Surrogate-model predictions for materials that may not exist

When the (01-11) surface of Co3Cu5 (space group P-3m1) is calculated with ML-r²SCAN+rVV10, the surface formation energy is 2.20 J m-2.